Machine-learning estimates, not calculations

According to ML-estimated r2SCAN+rVV10, ZrB12 (110) covered by YbHg (110) has a work of separation (WoS) of 2.9 J m⁻².